Estimated by a model fitted to DFT

{"compound": "α-Al2O3", "space_group": "R-3c", "system": "N on O's site next to Sr on Al's site", "method": "estimated HSE06", "remark": "shallow levels aren't counted", "trap level E_t − E_v (0/-) [eV]": 2.59}
{"compound": "HfO2", "space_group": "Pca2_1", "system": "pair made of a nitrogen atom occupying an oxygen lattice site and a boron atom occupying a hafnium lattice site", "method": "ML-estimated HSE06", "remark": "shallow levels aren't counted", "trap level E_t − E_v (0/2-) [eV]": 2.56}
{"compound": "zinc-blende Si0.5Ge0.5", "space_group": "F-43m", "system": "pair made of a boron atom occupying a silicon lattice site and an aluminum atom occupying a germanium lattice site, ordered alloy", "method": "ML-estimated HSE06", "remark": "shallow levels aren't counted", "trap level E_t − E_v (0/2-) [eV]": 0.17}
{"compound": "m-ZrO2", "system": "pair made of a manganese atom occupying a zirconium lattice site and a fluorine atom occupying an oxygen lattice site", "method": "ML-estimated HSE06", "remark": "shallow levels aren't counted", "trap level E_t − E_v (0/-) [eV]": 2.58}
{"compound": "ordered Hf0.5Zr0.5O2", "space_group": "Pc", "system": "pair made of an oxygen self-interstitial and a zinc atom occupying a zirconium lattice site, ordered alloy", "method": "ML-predicted HSE06", "remark": "shallow levels aren't counted", "trap level E_t − E_v (4-/6-) [eV]": 5.57}
{"compound": "4H-SiC", "system": "pair made of a strontium atom occupying a carbon lattice site and an indium atom occupying a carbon lattice site", "method": "ML-estimated HSE06", "remark": "shallow levels aren't counted", "trap level E_t − E_v (3+/+) [eV]": 0.79}
{"compound": "diamond cubic Si", "space_group": "Fd-3m", "system": "pair made of an iron interstitial and phosphorus at a substitutional site", "method": "surrogate HSE06", "remark": "shallow levels aren't counted", "trap level E_t − E_v (2+/+) [eV]": 0.28}